Estimated by a model fitted to DFT

tetragonal PbTiO3(100)/Ba2NF(0001) by surrogate r2SCAN+rVV10 → work of separation W_sep 1.2 J m-2
Pd7Se4(110)/CuAlSe2(101) by surrogate r2SCAN+rVV10 (remark: this method failed a lab check: work of separation) → work of separation W_sep 1.1 J m-2
TiSe2(0001)/MgS(100) by surrogate r2SCAN+rVV10 (remark: this method failed a lab check: work of separation) → work of separation W_sep 0.3 J m-2
PmPo(100)/Hf3Al3C5(0001) by surrogate r2SCAN+rVV10 → work of separation W_sep 1.6 J m-2
Pnnm CuSe2(010) on I-42m Cu2ZnGeS4(001) by surrogate r2SCAN+rVV10 (remark: this method failed a lab check: work of separation) → work of separation W_sep 0.5 J m-2
Ti2N(111)/CdBr2(0001) [4H polytype] by surrogate r2SCAN+rVV10 (remark: this method failed a lab check: work of separation) → work of separation W_sep 1.4 J m-2
WB(001)/MgH2(110) by surrogate r2SCAN+rVV10 (remark: this method failed a lab check: work of separation) → work of separation W_sep 1.9 J m-2
P42/mnm Ti2N(110) on Fm-3m Pt(100) by surrogate r2SCAN+rVV10 → work of separation W_sep 6.1 J m-2
Ibam V6Si5(011) on I-42d AgInSe2(101) by surrogate r2SCAN+rVV10 (remark: this method failed a lab check: work of separation) → work of separation W_sep 1.8 J m-2
Pm-3m ThRh3(111) on F-43m GaAs(110) by surrogate r2SCAN+rVV10 (remark: this method failed a lab check: work of separation) → work of separation W_sep 2.4 J m-2
Pt2Si3(0001)/TiRu(111) by surrogate r2SCAN+rVV10 → work of separation W_sep 5.2 J m-2
P63/mcm Hf5Si3(10-11) on Cmcm YGe(010) by surrogate r2SCAN+rVV10 → work of separation W_sep 2.6 J m-2
Os(0001)/SrO(100) by surrogate r2SCAN+rVV10 (remark: this method failed a lab check: work of separation) → work of separation W_sep 0.9 J m-2
Pm-3m HoHg(111) on Pmmn TaNi3(010) by surrogate r2SCAN+rVV10 → work of separation W_sep 3.8 J m-2
F-43m ZrCoBi(110) on I41/amd ScVO4(100) by surrogate r2SCAN+rVV10 → work of separation W_sep 1.5 J m-2
P63/mmc Ti2AlN(10-10) on Pm-3m LaZn(110) by surrogate r2SCAN+rVV10 → work of separation W_sep 1.6 J m-2